Estimated by a model fitted to DFT

[ML-predicted r2SCAN+rVV10] CoPt(001) (P4/mmm)/tantalum pentoxide (100) (C2/c) interface (remark: this method failed a lab check: work of separation): separation work = 1.55 J/m²
[ML-predicted r2SCAN+rVV10] rubidium bromide (100) (Fm-3m)/silica(001) (P41212) interface: separation work = 1.19 J/m²
[ML-predicted r2SCAN+rVV10] sodium(110) (Im-3m)/chromium nitride (100) (Fm-3m) interface (remark: this method failed a lab check: work of separation): separation work = 0.93 J/m²
[ML-predicted r2SCAN+rVV10] vanadium(110) coating on 4H-type silicon carbide (11−20) (remark: this method failed its lab check): ideal work of separation (W_sep) = 4.71 J/m²
[ML-predicted r2SCAN+rVV10] Zr5Ge3(0001) (P63/mcm)/magnesium(0001) (P63/mmc) interface: separation work = 1.93 J/m²
[ML-predicted r2SCAN+rVV10] Ir(111) on MoO2(010) (tugarinovite structure) (remark: this method has passed no lab check, and failed one on pairs that react): ideal work of separation (W_sep) = 1.83 J/m²
[ML-predicted r2SCAN+rVV10] LuRh2(110) (Fd-3m)/PtCoO2(0001) (R-3m) interface: separation work = 5.41 J/m²
[ML-predicted r2SCAN+rVV10] V3B2(110) (P4/mbm)/vanadium dihydride (111) (Fm-3m) interface: separation work = 4.24 J/m²
[ML-predicted r2SCAN+rVV10] Nb5B6(010) (Cmmm)/KInTe2(211) (I4/mcm) interface (remark: this method failed a lab check: work of separation): separation work = 2.19 J/m²
[ML-predicted r2SCAN+rVV10] Fm-3m PtIn2(110) on P212121 Ag2GeO3(011) (remark: this method failed a lab check: work of separation): separation work = 1.88 J/m²
[ML-predicted r2SCAN+rVV10] Cmcm BaPd(111) on Cmcm ScGe2(010): separation work = 1.99 J/m²
[ML-predicted r2SCAN+rVV10] gallium arsenide (110) (F-43m)/Ca3AsN(100) (Pnma) interface: separation work = 0.64 J/m²
[ML-predicted r2SCAN+rVV10] Hf3AlN(001) (Cmcm)/yttrium dihydride (111) (Fm-3m) interface: separation work = 1.79 J/m²
[ML-predicted r2SCAN+rVV10] nickel arsenide (10-10) (P63/mmc)/indium(I) iodide (010) (Cmcm) interface (remark: this method failed a lab check: work of separation): separation work = 0.47 J/m²
[ML-predicted r2SCAN+rVV10] iron carbide (010) (Pnma)/indium phosphate (010) (Cmcm) interface (remark: this method failed a lab check: work of separation): separation work = 1.88 J/m²
[ML-predicted r2SCAN+rVV10] trivanadium silicide (100) (Pm-3n)/Ca3PN(100) (Pm-3m) interface (remark: this method failed a lab check: work of separation): separation work = 2.31 J/m²
[ML-predicted r2SCAN+rVV10] B13C2(01-15) (R-3m)/protactinium(110) (I4/mmm) interface: separation work = 4.48 J/m²
[ML-predicted r2SCAN+rVV10] P-6m2 MoP(10-10) on I4/mmm Mn2Au(110): separation work = 2.79 J/m²
[ML-predicted r2SCAN+rVV10] AgMg(110) coating on molybdenum dioxide (010) (remark: this method has passed no lab check, and failed one on pairs that react): ideal work of separation (W_sep) = 1.87 J/m²
[ML-predicted r2SCAN+rVV10] P63/mmc Zn(0001) on P63mc ZnO(10-10) (remark: this method failed a lab check: work of separation): separation work = 1.21 J/m²
[ML-predicted r2SCAN+rVV10] Pbam Ru5Si3(010) on Pnma HfSi(110): separation work = 4.52 J/m²
[ML-predicted r2SCAN+rVV10] rhodium monotelluride (10-10) (P63/mmc)/RuAl2(001) (Fddd) interface (remark: this method failed a lab check: work of separation): separation work = 2.07 J/m²
[ML-predicted r2SCAN+rVV10] lead(001) coating on nickel monosilicide (210) (remark: this method has passed no lab check, and failed one on pairs that react): ideal work of separation (W_sep) = 1.56 J/m²
[ML-predicted r2SCAN+rVV10] Aem2 Ta3S2(010) on Fm-3m GeTe(111) (remark: this method failed a lab check: work of separation): separation work = 0.37 J/m²